formula	theory	remark	work per unit area to separate the interface into two free surfaces [J m⁻²]
film of B3 AlSb(110) on PuBr3-type DyCl3(001)	ML-r²SCAN+rVV10	this method failed a lab check	0.14